Q: What does ML-r2SCAN+rVV10 give for K₂Ge₅P₆Se₉ [R3m, #160]?
A: The effective mass of electrons is 0.6 m0.

Task: estimate the ML-r2SCAN+rVV10 result for Zn₂Ga₂SnHg₂O₈ [P2/m, #10] (remark: without LO-TO splitting).
Answer: highest-frequency Γ mode without LO–TO splitting 718 cm-1

Q: What does ML-HSE06+SOC give for Si0.75Ge0.25/Si0.96875Ge0.03125 on Si0.25Ge0.75(001) (remark: this method failed a lab check)?
A: The band offset VBM(Si₀.₇₅Ge₀.₂₅) − VBM(Si₀.₉₆₈₇₅Ge₀.₀₃₁₂₅) is 0.1 eV.

Q: What does ML-DFT-HSE06 give for Y₂Bi₄S₉ [P-3c1, #165]?
A: The estimated E_gap is 2.0 eV.

Task: estimate the ML-DFT-r2SCAN result for MnHf₂TaN₅ [P-1, #2].
Answer: estimated E_gap 0.7 eV

Task: estimate the ML-DFT-r2SCAN result for amorphous SiO2/HfO2 with an oxide layer of 75% Eu and 25% Ra (remark: a learned potential made the glass; this method failed a lab check; the HfO2 is largely crystalline).
Answer: change in threshold voltage -0.66 V

Q: What does ML-DFT-r2SCAN give for Ti2MoN4 [I4/m]?
A: The Drude plasma frequency is 3.0 eV.

Task: estimate the ML-HSE06+SOC result for the GaP/Al₀.₇₅In₀.₂₅P heterojunction (substrate: GaAs(001)) (remark: this method failed a lab check).
Answer: band offset CBM(In₀.₂₅Al₀.₇₅P) − CBM(GaP) -0.1 eV